At the ML-r²SCAN+rVV10 level, glassy Hf$_{18.5}$La$_{16}$Al$_{1.8}$O$_{63.7}$ (remark: a learned potential made the glass) shows an energy of formation ΔE$_f$ of -3.7 eV atom⁻¹. According to ML-r²SCAN+rVV10, glassy B$_{21.1}$Si$_{18.7}$O$_{42.1}$N$_{18}$ (remark: a learned potential made the glass) has an energy of formation ΔE$_f$ of -2.1 eV atom⁻¹.